Task: estimate the ML-DFT (r2SCAN) result for BaSr2MgSn2S12 (P21/m).
Answer: hole effective mass 1.8 m_0

Task: estimate the ML-DFT (r2SCAN) result for Li3NO4 (Pbca).
Answer: hole effective mass 10 m_0